{"compound": "AgPd(TeO4)2", "space_group": "P-1", "method": "ML-r2SCAN meta-GGA", "bulk modulus [GPa]": 100}
{"compound": "(112) tetragonal GeP surface", "space_group": "P4_2/mmc", "method": "ML-RPBE", "adsorption energy of N by RPBE [eV]": 1.01}
{"compound": "hexagonal ordered GaTe0.5Se0.5", "space_group": "P-6m2", "method": "ML-r2SCAN+rVV10", "predicted band gap [eV]": 0.66}
{"compound": "triclinic Rb8Ti3Be3In2Te3Se13", "space_group": "P-1", "method": "ML-r2SCAN+rVV10", "bulk modulus [GPa]": 19.2}
{"compound": "Cu(111) deposited on C-ended Ti3AlC(111)", "method": "ML-r2SCAN+rVV10", "remark": "this method failed a lab check", "work of separation [J/m²]": 3.64}
{"compound": "orthorhombic Y3Ag2Ga3", "space_group": "Cmcm", "method": "ML-r2SCAN meta-GGA", "plasma frequency [eV]": 2.86}
{"compound": "(100) monoclinic Hf3Sc6Nb5N14 surface", "space_group": "C2/m", "method": "ML-r2SCAN meta-GGA", "surface energy [J/m2]": 1.57}
{"compound": "Nb6TcPd", "space_group": "Pm-3", "system": "(312) surface", "method": "ML-r2SCAN meta-GGA", "surface energy [J/m2]": 2.66}
{"compound": "(100) cubic Nb6Li7Al16 surface", "space_group": "Fm-3m", "method": "ML-r2SCAN meta-GGA", "work function [eV]": 3.81}
{"compound": "AlGaN2(000-1) covered by GdSi", "method": "ML-r2SCAN meta-GGA", "interface energy [J/m²]": 0.54}
{"compound": "CHKN4O", "space_group": "P21/c", "system": "O migration by the vacancy mechanism, charge: -2, path: the easiest", "method": "ML-HSE06 on a learned potential's paths", "migration barrier [eV]": 1.04}
{"compound": "RbAlO2", "space_group": "R-3m", "method": "ML-r2SCANh", "formation energy [eV/atom]": -2.53}
{"compound": "fluorite-type RaF2", "system": "Ra_i", "method": "ML-r2SCAN with HSE06 band edges", "remark": "further charges may be stable", "transition level above valence band (+1/0) [eV]": 7.45}
{"compound": "orthorhombic BaLi2GeTe4", "space_group": "I222", "method": "ML-HSE06 hybrid DFT", "predicted band gap [eV]": 0.71}
{"compound": "rhombohedral Tl3Pu3HfS8", "space_group": "R-3m", "method": "ML-r2SCAN+rVV10", "hole mass [m_e]": 5.6}
{"compound": "CaBi6V4O20", "space_group": "P-1", "system": "Ag on Ca's site", "method": "ML-r2SCAN with HSE06 band edges", "remark": "further charges may be stable", "transition level above valence band (+1/0) [eV]": 0.76}
{"compound": "(2-10) triclinic Ba8Zn4Ta3NpO20F4 surface", "space_group": "P1", "method": "ML-r2SCAN+rVV10", "surface energy [J/m2]": 1.09}
{"compound": "trigonal RbBiTe2Se4", "space_group": "P3_2", "system": "V_Rb", "method": "ML-HSE06 hybrid DFT", "remark": "further charges may be stable", "transition level above valence band (0/-1) [eV]": 0.07}
{"compound": "amorphous As89Sc11 oxide", "method": "an ML model of a learned potential", "density [g/cm³]": 3.52}
{"compound": "Ho3Sc2Ti2As3Pt3", "space_group": "P2/m", "system": "(111) surface", "method": "ML-r2SCAN meta-GGA", "work function [eV]": 3.66}
{"compound": "orthorhombic La3InSe6", "space_group": "Cmc2_1", "method": "ML-r2SCAN meta-GGA", "mean lattice thermal conductivity with one isotope of each element at 300 K by the Boltzmann equation in r2SCAN [W/(m K)]": 1.80}
{"compound": "Ga17.5Ge11.9Zn10.3O60.3 glass", "method": "ML-r2SCAN+rVV10", "remark": "a learned potential made the glass", "formation energy [eV/atom]": -1.82}
{"compound": "orthorhombic NaNiSbO4", "space_group": "Imma", "method": "ML-r2SCAN meta-GGA", "predicted band gap [eV]": 1.44}
{"compound": "SiC", "space_group": "P3m1", "system": "C vacancy", "method": "ML-DD-RSH-CAM", "remark": "further charges may be stable", "transition level above valence band (+1/0) [eV]": 2.03}